These calculated values have been blurred a little, so none is exact

Crystal	System	Theory	Remark	Transition level for 0/-1 relative to the VBM [eV]
sinoite (Si2N2O)	single N vacancy directly beside C substituting for N	approximate HSE06	C_N–v_N(0) can rearrange into a lower defect; C_N–v_N can rearrange into a lower defect	3.9